## molybdenum (Im-3m), isolated Th impurity
ML-r2SCAN meta-GGA results
impurity solution energy relative to its pure element: 2.0 eV

## two-layer Ni2SbTe2
ML-r2SCAN+rVV10 results
remark: this method failed a lab check
interfacial work of separation: 0.42 J m⁻²

## (001)-oriented Tl2SiSc4O9 surface (C2)
ML-r2SCAN meta-GGA results
surface energy: 0.5 J m⁻²

## Cs3Mo2O6Cl3 (P-1)
ML-r2SCAN meta-GGA results
hole effective mass m_h*: 13 mₑ

## (113)-oriented BaCoRuO5 surface (P-1), from the bulk band edges
ML-r2SCAN meta-GGA results
ionization energy: 5.4 eV

## MgAu (111) [Pm-3m]/CaTiSiO5 (100) [P21/c] contact
ML-r2SCAN+rVV10 with HSE06 band edges results
remark: this method failed a lab check
electron injection barrier: 0.3 eV

## CdScPuO6 (P-31c), scandium-on-cadmium antisite defect (Sc_Cd)
ML-HSE06 hybrid DFT results
remark: further charges may be stable
acceptor ionization energy (−1/0): 2.9 eV

## Fd-3m Gd2Ti2O7(100) on Pm-3m LaMg(110)
ML-r2SCAN+rVV10 results
remark: this method failed a lab check
separation work: 2.1 J m⁻²

## Y2ScIr2 (P4/mbm), (201) surface
ML-DFT (PBEsol) results
surface energy: 1.3 J m⁻²

## K2CdCr2O8·2H2O (P-1), (111) surface
ML-r2SCAN meta-GGA results
ionization energy: 6.5 eV

## AgFeSiO4 (R3c)
ML-r2SCAN meta-GGA results
remark: without LO-TO splitting
highest Γ-point phonon frequency: 1036 1/cm

## a-Al0.67Ta0.19Si0.14O1.76
an ML model of a learned potential results
density: 4.0 g/cc

## SrCuAs (P63mc), copper-on-strontium antisite defect (Cu_Sr), in the growth that favours it most
ML-r2SCAN+rVV10 with HSE06 band edges results
remark: further charges may be stable
midgap formation energy: 0.8 eV

## Y4Pd5P5 (Cmcm)
ML-DFT (PBEsol) results
electrical resistivity at 300 K: 70 micro-ohm cm

## Ti3Ni2B6 (Cmmm)
ML-r2SCAN meta-GGA results
enthalpy of formation: -0.8 eV/atom

## (102)-oriented rubidium tellurate surface (P21/c)
ML-r2SCAN meta-GGA results
ionization energy: 5.4 eV

## NaSbS2 (C2/c), Se on Sb's site, in the growth that favours it most
ML-r2SCAN with HSE06 band edges results
remark: further charges may be stable
midgap formation energy: 0.4 eV

## CdAl4P4Se (R3m)
ML-r2SCAN meta-GGA results
remark: without LO-TO splitting
highest Γ-point phonon frequency: 462 1/cm

## In0.5Ga0.5As0.125Sb0.875/InAs on InP(001)
ML-HSE06 with spin–orbit coupling results
remark: this method failed a lab check
valence band offset ΔE_v (positive if lower in InAs): 0.8 eV

## Ti2Nb3Fe (R-3m)
ML-r2SCAN meta-GGA results
enthalpy of formation: 0.0 eV/atom

## La2Al4CuMn3 (P-4m2)
ML-r2SCAN meta-GGA results
plasma frequency: 2.2 eV

## (001)-oriented La5PdAg4 surface (P4/mmm)
ML-RPBE results
hydrogen adsorption energy calculated with the RPBE functional: -0.5 eV

## Fe13Rh3 (P4/mmm)
ML-r2SCAN meta-GGA results
predicted band gap: 0.0 eV

## MoP (10-10) [P-6m2]/BaSnO3 (100) [Pm-3m] junction
ML-r2SCAN+rVV10 results
remark: this method failed a lab check
separation work: 1.4 J m⁻²